# Predictions of a model fitted to DFT for real and hypothetical materials

With ML-hybrid DFT (HSE06), we obtain for triclinic Mn2AgB2F13 (space group P-1, triclinic) an estimated E_gap of 2.31 eV.